Estimated by a model fitted to DFT

[ML-r2SCAN+rVV10] cubic La2O3(110) with a ZrSi2(021) overlayer (remark: this method failed a lab check: work of separation): work of separation = 1.26 J m⁻²
[ML-r2SCAN+rVV10] SnSe(010) (Cmcm) with a MoC(10-10) overlayer (remark: this method failed a lab check: work of separation): work of separation = 0.93 J m⁻²
[ML-r2SCAN+rVV10] NiSb(10-10) with an Au(100) overlayer: work of separation = 1.7 J m⁻²
[ML-r2SCAN+rVV10] MgBr2(0001) with a FeCo(110) overlayer (remark: this method failed a lab check: work of separation): work of separation = 0.28 J m⁻²
[ML-r2SCAN+rVV10] Nb(110) deposited on BiOCl(001) (remark: this method failed a lab check: a work of adhesion's change between two substrates): work of separation = 1.2 J m⁻²
[ML-r2SCAN+rVV10] Sr2ZnN2(001) with an Yb(111) overlayer (remark: this method failed a lab check: work of separation): work of separation = 0.97 J m⁻²
[ML-r2SCAN+rVV10] Ag2ZnSiS4(010) with a NbIr(110) overlayer (remark: this method failed a lab check: work of separation): work of separation = 1.88 J m⁻²
[ML-r2SCAN+rVV10] I-43m Ca4Al6O13(100) on R-3m RbLaS2(10-14): work of separation = 1.03 J m⁻²
[ML-r2SCAN+rVV10] Pnma Ru2Si(010) on P42/mnm TaO2(100): work of separation = 1.74 J m⁻²
[ML-r2SCAN+rVV10] Li2Te(110) with a CrSb(10-10) overlayer (remark: this method failed a lab check: work of separation): work of separation = 0.4 J m⁻²
[ML-r2SCAN+rVV10] CoAsS(010) with a GaP(100) overlayer: work of separation = 1.22 J m⁻²
[ML-r2SCAN+rVV10] TiSi2(001) (Cmcm) with a LaCu2(10-11) overlayer: work of separation = 2.52 J m⁻²
[ML-r2SCAN+rVV10] SmSF(001) with a HfMo2(111) overlayer (remark: this method failed a lab check: work of separation): work of separation = 2.46 J m⁻²
[ML-r2SCAN+rVV10] SrCuAs(10-10) with an Au(110) overlayer (remark: this method failed a lab check: work of separation): work of separation = 1.87 J m⁻²
[ML-r2SCAN+rVV10] InSe(0001) (P6_3/mmc) with a RbTbSe2(0001) overlayer: work of separation = 0.24 J m⁻²
[ML-r2SCAN+rVV10] Pm-3m RuAl(111) on I4/mmm NbGa3(001): work of separation = 4.25 J m⁻²